Surrogate-model predictions for materials that may not exist (not first-principles results).

ML-DFT-r2SCAN run on tetragonal Dy2Mn9Cu3GePt in I4mm, No. 107 finished: shear modulus of elasticity = 53 GPa
ML-DFT-r2SCAN run on rhombohedral KBa2MoIr5O16 in R3, No. 146 finished: bulk modulus K = 111 GPa